Estimated by a model fitted to DFT

Q: What does estimated DFT-r2SCAN give for Mn migration by the interstitial mechanism in HfSiO4 (I41/amd) (zircon-type, charge 0)?
A: The migration barrier is 0.49 eV.

Q: What does ML-DFT-r2SCAN give for diffusion of interstitial Ta in zinc telluride (q = +5)?
A: The migration barrier is 1.93 eV.

Q: What does ML-DFT-HSE06 give for diffusion of interstitial C in rutile germanium(IV) oxide (P42/mnm, #136) (q = -2)?
A: The migration barrier is 1.79 eV.

Task: estimate the ML-estimated DFT-r2SCAN result for Li migration by the vacancy mechanism in Nb (Im-3m) (bcc, on Nb's site, paired with a vacancy of Nb).
Answer: migration barrier 0.9 eV

Q: What does estimated DFT-HSE06 give for diffusion of interstitial Au in wurtzite beryllium monoxide (P63mc, #186) (q = 0)?
A: The migration barrier is 0.76 eV.

Q: What does estimated DFT-HSE06 give for As migration by the interstitial mechanism in ZnO (P63mc) (wurtzite, charge +1)?
A: The migration barrier is 0.89 eV.

Task: estimate the ML-estimated DFT-r2SCAN result for diffusion of interstitial Mn in tetragonal zirconium(IV) oxide (P42/nmc, #137) (q = +1).
Answer: migration barrier 1.53 eV

Task: estimate the ML-estimated DFT-r2SCAN result for diffusion of interstitial As in 4H-carborundum (P63mc, #186) (q = +1).
Answer: migration barrier 2.28 eV

Q: What does surrogate DFT-r2SCAN give for diffusion of interstitial Pd in orthorhombic yttrium(III) fluoride (Pnma, #62) (q = 0)?
A: The migration barrier is 0.8 eV.

Q: What does ML-estimated DFT-HSE06 give for diffusion of interstitial Pd in β-gallium sesquioxide (C2/m, #12) (q = +1)?
A: The migration barrier is 0.28 eV.

Task: estimate the ML-estimated DFT-r2SCAN result for diffusion of interstitial W in rutile tin(IV) oxide (P42/mnm, #136) (q = +1).
Answer: migration barrier 1.2 eV

Q: What does surrogate DFT-r2SCAN give for diffusion of the Na_Ga-V_Ga complex in gallium(III) antimonide (q = +1)?
A: The migration barrier is 1.6 eV.

Task: estimate the ML-estimated DFT-r2SCAN result for diffusion of interstitial Cr in indium monophosphide (q = +3).
Answer: migration barrier 1.51 eV

Q: What does ML-predicted DFT-r2SCAN give for diffusion of interstitial P in monoclinic hafnium(IV) oxide (P21/c, #14) (q = +3)?
A: The migration barrier is 2.48 eV.

Q: What does ML-estimated DFT-HSE06 give for diffusion of the Cd_B-V_B complex in zinc blende boron nitride (F-43m, #216) (q = -4)?
A: The migration barrier is 3.42 eV.

Q: What does estimated DFT-r2SCAN give for diffusion of the Sn_N-V_N complex in WC-type tantalum(III) nitride (P-6m2, #187)?
A: The migration barrier is 4.77 eV.

Task: estimate the ML-predicted DFT-r2SCAN result for diffusion of the Sb_Si-V_Si complex in elemental silicon (q = 0).
Answer: migration barrier 1.3 eV

Task: estimate the surrogate DFT-r2SCAN result for Ta migration by the vacancy mechanism in ZnS (F-43m) (zinc-blende, on Zn's site, paired with a vacancy of Zn, charge -1).
Answer: migration barrier 1.69 eV

Task: estimate the estimated DFT-HSE06 result for Si migration by the vacancy mechanism in ZnSe (F-43m) (zinc-blende, on Se's site, paired with a vacancy of Se, charge 0).
Answer: migration barrier 1.81 eV

Q: What does ML-estimated DFT-r2SCAN give for diffusion of the I_O-V_O complex in bixbyite scandium sesquioxide (Ia-3, #206) (q = +3)?
A: The migration barrier is 2.3 eV.

Task: estimate the ML-estimated DFT-r2SCAN result for Re migration by the interstitial mechanism in CdTe (F-43m) (zinc-blende, charge +3).
Answer: migration barrier 1.17 eV

Q: What does ML-DFT-r2SCAN give for diffusion of interstitial As in rhombohedral yttrium oxide fluoride (R-3m, #166) (q = +3)?
A: The migration barrier is 1.87 eV.

Q: What does surrogate DFT-HSE06 give for diffusion of interstitial C in cuprite red copper oxide (Pn-3m, #224) (q = +2)?
A: The migration barrier is 1.29 eV.

Task: estimate the ML-predicted DFT-r2SCAN result for diffusion of interstitial vanadium in zircon-type ZrSiO4 (I41/amd, #141) (q = +2).
Answer: migration barrier 0.98 eV

Task: estimate the estimated DFT-r2SCAN result for diffusion of interstitial Nb in magnesium monoxide (q = +1).
Answer: migration barrier 1.45 eV

Task: estimate the ML-estimated DFT-HSE06 result for diffusion of interstitial Ti in germanium (q = 0).
Answer: migration barrier 1.27 eV

Task: estimate the ML-DFT-r2SCAN result for diffusion of interstitial Pt in bulk 2H-tungsten(IV) selenide (P63/mmc, #194) (q = +2).
Answer: migration barrier 1.29 eV

Task: estimate the ML-predicted DFT-r2SCAN result for Ru migration by the interstitial mechanism in Al2O3 (C2/m) (θ-phase, charge +3).
Answer: migration barrier 1.3 eV

Task: estimate the ML-predicted DFT-HSE06 result for diffusion of the Te_O-V_O complex in garnet Y3Al5O12 (Ia-3d, #230) (q = 0).
Answer: migration barrier 3.83 eV

Q: What does surrogate DFT-HSE06 give for diffusion of interstitial Te in aluminium nitride (q = -2)?
A: The migration barrier is 1.38 eV.

Task: estimate the ML-estimated DFT-r2SCAN result for diffusion of interstitial H in bixbyite diindium trioxide (Ia-3, #206) (q = -1).
Answer: migration barrier 1.43 eV

Q: What does ML-DFT-r2SCAN give for diffusion of the Zn_Cu-V_Cu complex in copper?
A: The migration barrier is 0.84 eV.